Surrogate-model predictions

{"formula": "fcc Ni", "case": "diffusion of Ni-site As via Ni vacancies", "xc": "surrogate r2SCAN meta-GGA", "migration barrier [eV]": 1.22}
{"formula": "bixbyite Y2O3", "case": "diffusion of Y-site Mn via Y vacancies, 1+ charge state", "xc": "ML-estimated r2SCAN meta-GGA", "migration barrier [eV]": 3.01}
{"formula": "rhombohedral perovskite LaAlO3", "case": "Sn substitutional on Al neighboring a Lu substitutional on La", "xc": "estimated HSE06 hybrid DFT", "binding energy (positive means attraction) for Fermi energy at the conduction band edge [eV]": 0.1}
{"formula": "anatase TiO2", "case": "interstitial Cr (Cr_i) diffusion, 2+ charge state", "xc": "ML-estimated r2SCAN meta-GGA", "migration barrier [eV]": 1.02}
{"formula": "beta-Ga2O3", "sg": "C2/m, No. 12", "case": "Mn substitutional on Ga neighboring a C substitutional on O", "xc": "ML-HSE06 hybrid DFT", "binding energy (positive means attraction) for C_O′ + Mn_Ga′ → (C_O-Mn_Ga)′′ [eV]": -0.49}
{"formula": "zinc-blende ZnSe", "sg": "F-43m", "case": "interstitial C next to interstitial Ni", "xc": "estimated HSE06 hybrid DFT", "binding energy (positive means attraction) for C_i^• + Ni_i^• → (C_i-Ni_i)^•• [eV]": 0.43}
{"formula": "wurtzite GaN", "case": "interstitial F neighboring an As substitutional on N", "xc": "surrogate HSE06 hybrid DFT", "binding energy (positive means attraction) for As_N^× + F_i^• → (As_N-F_i)^• [eV]": 1.21}
{"formula": "cubic GaAs", "case": "P substitutional on As neighboring a Mg substitutional on Ga", "xc": "estimated HSE06 hybrid DFT", "binding energy (positive means attraction) for neutral pair from neutral constituents [eV]": 0.19}
{"formula": "Si", "sg": "Fd-3m", "case": "Mn migration by the vacancy mechanism, diamond-cubic, on Si's site, paired with a vacancy of Si, charge 0", "xc": "ML-estimated HSE06 hybrid DFT", "migration barrier [eV]": 1.49}
{"formula": "fluorite CaF2", "case": "interstitial Na neighboring interstitial Cu", "xc": "estimated HSE06 hybrid DFT", "binding energy (positive means attraction) for Cu_i^• + Na_i^• → (Cu_i-Na_i)^•• [eV]": -0.22}
{"formula": "4H-SiC", "case": "interstitial C neighboring a Re substitutional on C", "xc": "ML-HSE06 hybrid DFT", "binding energy (positive means attraction) for Re_C^•• + C_i^• → (Re_C-C_i)^••• [eV]": 0.85}
{"formula": "quartz (SiO2)", "sg": "P3_221, No. 154", "case": "Re substitutional on Si neighboring a Mg substitutional on Si", "xc": "surrogate HSE06 hybrid DFT", "remark": "shallow levels aren't counted", "acceptor ionization energy (0/-) [eV]": 3.39}
{"formula": "α-Al2O3", "case": "vacant Al site neighboring a Cd substitutional on Al", "xc": "ML-predicted HSE06 hybrid DFT", "binding energy (positive means attraction) for Cd_Al′ + Va_Al^× → (Cd_Al-Va_Al)′ [eV]": 0.53}
{"formula": "HfO2", "sg": "Pca21", "case": "Lu on Hf's site next to Se on O's site", "xc": "ML-predicted HSE06 hybrid DFT", "binding energy (positive means attraction) for Fermi level at the host's own trapped hole's level [eV]": 1.29}
{"formula": "zinc-blende GaP", "sg": "F-43m, No. 216", "case": "interstitial K neighboring a Cd substitutional on Ga", "xc": "ML-estimated HSE06 hybrid DFT", "binding energy (positive means attraction) for neutral pair from neutral constituents [eV]": 2.76}
{"formula": "monoclinic ZrO2", "sg": "P2_1/c, No. 14", "case": "Sn substitutional on Zr neighboring a Ge substitutional on Zr", "xc": "ML-HSE06 hybrid DFT", "remark": "shallow levels aren't counted", "transition level (0/2-) above Ev [eV]": 3.73}
{"formula": "rutile SnO2", "sg": "P42/mnm", "case": "interstitial F next to interstitial Li", "xc": "ML-estimated HSE06 hybrid DFT", "binding energy (positive means attraction) for F_i^× + Li_i^• → (F_i-Li_i)^• [eV]": 0.35}
{"formula": "GeO2", "sg": "P3121", "case": "Mn migration by the interstitial mechanism, α-quartz, charge +3", "xc": "surrogate HSE06 hybrid DFT", "migration barrier [eV]": 0.36}
{"formula": "HfZrO4", "sg": "Pc, No. 7", "case": "Re substitutional on Zr neighboring an In substitutional on Hf, an ordered alloy", "xc": "ML-HSE06 hybrid DFT", "binding energy (positive means attraction) for neutral pair from neutral constituents [eV]": 3.22}
{"formula": "rock-salt MgO", "case": "interstitial Mn neighboring a N substitutional on O", "xc": "ML-predicted HSE06 hybrid DFT", "binding energy (positive means attraction) for Fermi energy at the conduction band edge [eV]": 0.06}
{"formula": "zinc-blende SiGe", "case": "interstitial Cu neighboring a vacant Ge site, an ordered alloy", "xc": "surrogate HSE06 hybrid DFT", "binding energy (positive means attraction) for Fermi energy at mid-gap [eV]": 1.91}
{"formula": "ZnTe", "sg": "F-43m", "case": "F on Te's site next to Te on Zn's site", "xc": "ML-predicted HSE06 hybrid DFT", "binding energy (positive means attraction) for F_Te′ + Te_Zn′ → (F_Te-Te_Zn)′′ [eV]": 0.95}
{"formula": "cubic InP", "sg": "F-43m, No. 216", "case": "vacant In site neighboring a Ga substitutional on In", "xc": "estimated HSE06 hybrid DFT", "binding energy (positive means attraction) for Fermi energy at mid-gap [eV]": 0.09}
{"formula": "bixbyite In2O3", "sg": "Ia-3, No. 206", "case": "C substitutional on O neighboring a C substitutional on In", "xc": "estimated HSE06 hybrid DFT", "binding energy (positive means attraction) for Fermi energy at the conduction band edge [eV]": 3.28}
{"formula": "Si2N2O", "sg": "Cmc21", "case": "As on Si's site next to interstitial F", "xc": "estimated HSE06 hybrid DFT", "remark": "shallow levels aren't counted", "donor level (+/0) above Ev [eV]": 0.07}
{"formula": "zircon-type ZrSiO4", "case": "Mg substitutional on Zr neighboring an Al substitutional on Si", "xc": "ML-HSE06 hybrid DFT", "remark": "shallow levels aren't counted", "donor level (+/0) above Ev [eV]": 0.35}
{"formula": "InGaZnO4", "sg": "P2/m, No. 10", "case": "interstitial O neighboring a Re substitutional on Ga, an ordered alloy", "xc": "ML-HSE06 hybrid DFT", "remark": "shallow levels aren't counted", "acceptor level (0/-) below Ec [eV]": 0.01}
{"formula": "wurtzite AlN", "sg": "P63mc", "case": "Cd on Al's site next to a vacancy of N", "xc": "ML-estimated HSE06 hybrid DFT", "remark": "shallow levels aren't counted", "double donor level (2+/+) above Ev [eV]": 1.25}
{"formula": "cubic BAs", "sg": "F-43m", "case": "N on As's site next to O on As's site", "xc": "ML-estimated HSE06 hybrid DFT", "binding energy (positive means attraction) for Fermi energy at the conduction band edge [eV]": 0.44}
{"formula": "CuAu-type InGaAs2", "case": "vacant Ga site neighboring a Na substitutional on Ga, an ordered alloy", "xc": "estimated HSE06 hybrid DFT", "binding energy (positive means attraction) for neutral pair from neutral constituents [eV]": 1.16}
{"formula": "wurtzite ZnO", "sg": "P6_3mc, No. 186", "case": "O-on-Zn antisite defect neighboring an In substitutional on Zn", "xc": "ML-predicted HSE06 hybrid DFT", "binding energy (positive means attraction) for In_Zn^• + O_Zn^• → (In_Zn-O_Zn)^•• [eV]": -0.06}
{"formula": "HfSiO4", "sg": "I41/amd", "case": "In on Hf's site next to a vacancy of Hf", "xc": "ML-predicted HSE06 hybrid DFT", "remark": "shallow levels aren't counted", "donor level (+/0) above Ev [eV]": 0.74}